Surrogate-model predictions

alpha-quartz SiO2 in P3221, Al_Si-O_i complex | ML-estimated HSE06 | pair binding energy for a Fermi level at the valence band's top 1.77 eV
wurtzite ZnO, H_i defect immediately neighbouring an interstitial Co atom | ML-HSE06 | binding energy for Co_i(+2) + H_i(+1) → Co_i–H_i(+3) -0.87 eV
bixbyite Sc2O3, C on Sc's site next to Mo on Sc's site | ML-HSE06 | binding energy (positive if they attract) (C_Sc(-1) + Mo_Sc(+1) → C_Sc–Mo_Sc(0)) 1.33 eV
4H-SiC, Ge_Si-In_C complex | estimated HSE06 | binding energy of the pair in charge state +1 0.1 eV
silicon, Ni on Si's site next to interstitial Ni | ML-estimated HSE06 | defect-pair binding energy for Ni_Si(-1) + Ni_i(0) → Ni_Si–Ni_i(-1) 0.64 eV
theta-Al2O3, substitutional Li on the Al sublattice beside Cd in place of one Al atom | ML-predicted HSE06 | binding energy (positive if they attract) (Cd_Al(-1) + Li_Al(-1) → Cd_Al–Li_Al(-2)) -0.13 eV
zinc-blende InP, Fe on the In sublattice immediately neighbouring interstitial H | ML-estimated HSE06 | binding energy in the neutral charge state 1.67 eV
zinc-blende SiGe in F-43m, 1NN complex of N occupying one Ge site with the Si monovacancy, an ordered alloy | estimated HSE06 | binding energy (positive if they attract) (Fermi level at the valence band's top) 1.16 eV
hafnon, HfSiO4, W on Hf's site next to a vacancy of Hf | ML-HSE06 | pair binding energy at total charge +1 1.05 eV
monoclinic HfO2, nearest-neighbor pair of sodium substituting for hafnium and lutetium at a hafnium site | surrogate HSE06 | binding energy (positive if they attract) (Fermi level at the conduction band's bottom) -0.57 eV
monoclinic ZrO2 in P21/c, tantalum replacing a zirconium atom next to substitutional zinc on the zirconium sublattice | estimated HSE06 | binding energy (attraction positive) for Ta_Zr(0) + Zn_Zr(-2) → Ta_Zr–Zn_Zr(-2) 0.16 eV
2H-AlN, Mo substituting for Al next to a Cr atom at an interstitial site | ML-HSE06 | pair binding energy at total charge 0 1.45 eV
germanium, As occupying one Ge site paired with a single Fe interstitial at nearest-neighbour distance | estimated HSE06 | binding energy (positive if they attract) (As_Ge(+1) + Fe_i(+1) → As_Ge–Fe_i(+2)) -0.28 eV
cubic In2O3, nearest-neighbor pair of lithium substituting for indium and a Be_In substitution | surrogate HSE06 | defect-pair binding energy for Be_In(-1) + Li_In(-2) → Be_In–Li_In(-3) -0.61 eV
CaF2 in Fm-3m, O_F-Ti_Ca complex | estimated HSE06 | neutral-state association energy 3.52 eV
zinc-blende AsGa in F-43m, #216, pair made of interstitial Li and interstitial vanadium | ML-predicted HSE06 | E_bind (positive = bound) for Li_i⁺ + vanadium_i⁰ + e⁻ -> (Li_i-vanadium_i)⁰ 0.36 eV